| Formula | Space group | Case | Functional | Remark | Result |
|---|---|---|---|---|---|
| glassy MgO-doped Ga2O3 (19.8 mol% MgO) | - | - | ML-r²SCAN | a learned potential made the glass | static dielectric constant 11 |
| HfSiO4 | I41/amd | Sc on Si's site, in the growth that favours it most | ML-r²SCAN with HSE06 band edges | further charges may be stable | formation energy with Fermi level in mid gap 1.1 eV |
| Al3O3(BO3) | Pm | (100)-oriented surface | ML-r²SCAN | - | ionization energy 7.4 eV |
| HfMoO4(001) | C2/m | from the bulk band edges | ML-r²SCAN+U | - | ionization energy 6.1 eV |
| ordered Sr3Ga0.5Al0.5B3O9 | R-3 | oxygen vacancy (V_O), at the chemical potential limit most favorable to the defect | ML-r²SCAN with HSE06 band edges | further charges may be stable | formation energy with Fermi level in mid gap 2.1 eV |
| interface of β-Al0.75In0.25GaO3 with β-Al1.5Ga0.5O3, (001) orientation, at the in-plane lattice constant of β-AlIn0.25Ga0.75O3 | - | - | an ML model of a dielectric-dependent hybrid + spin-orbit coupling | this method failed a lab check | electron barrier from the first layer into the second 0.9 eV |
| Rb2VW3O12(110) | C2/m | - | ML-r²SCAN+U | - | ionization energy 5.3 eV |
| Na2LiP3O6 | C2/m | - | ML-r²SCAN+U | - | hole mass 2.4 m_e |
| NaIn3I8 | C2/m | - | ML-r²SCAN+rVV10 | - | electron effective mass 0.9 electron masses |
| interface of In0.25Al0.75N with Mg0.25Cd0.125Zn0.625O, (10−10) orientation, at the in-plane lattice constant of ZnO | - | - | ML-HSE06 + spin-orbit coupling | this method failed a lab check | electron barrier from the first layer into the second -0.4 eV |
| Cd2Ga4Ge2Se6S | R3m | - | ML-r²SCAN+rVV10 | - | shear modulus 21 GPa |
| Fe4Pt5Zn(31-1) | C2/m | - | ML-r²SCAN | - | work function 4.9 eV |
| SrMn4O8 | R-3m | - | ML-HSE06 | - | predicted band gap 1.0 eV |
| LaRhC2 | P41 | - | ML-r²SCAN | without LO-TO splitting | highest zone-center phonon 1383 cm⁻¹ |
| Mo(111)–ML PtS2 interface | - | - | ML-r²SCAN+rVV10 | - | unrelaxed work of separation 4.4 J/m² |
| NH4Sb4F13 | I-4 | - | ML-r²SCAN | - | electron effective mass 2.0 electron masses |
| interface of β-Al0.25In0.25Ga1.5O3 with β-Al1.5Ga0.5O3, (001) orientation, at the in-plane lattice constant of β-AlIn0.25Ga0.75O3 | - | - | an ML model of a dielectric-dependent hybrid + spin-orbit coupling | this method failed a lab check | electron barrier from the first layer into the second 1.3 eV |
| Ru3TiGa | C2/c | - | ML-r²SCAN | - | predicted band gap 0.0 eV |
| In(101) on PbF2(110) (fluorite structure) | - | - | ML-r²SCAN+rVV10 with HSE06 band edges | - | electron barrier 2.0 eV |
| GeN | Cmc21 | - | ML-r²SCAN | - | static dielectric constant 10 |
| Ru/InGaAs2(110) stack | - | - | ML-r²SCAN | - | interface energy 1.2 J/m² |
| MgCa2O3 | Cmc21 | Ca and Mg on each other's sites, charge: 0 | ML-r²SCAN | - | energy to exchange two nearby atoms 0.9 eV |
| BaNb2C16 | Cmmm | - | ML-r²SCAN, quasi-harmonic to first order | - | mean linear thermal expansion at 300 K by r2SCAN 4 10⁻⁶/K |
| glassy Al0.75Ta0.25O1.25N0.33 | - | - | an ML model of a learned potential | - | density 4.7 g/cm³ |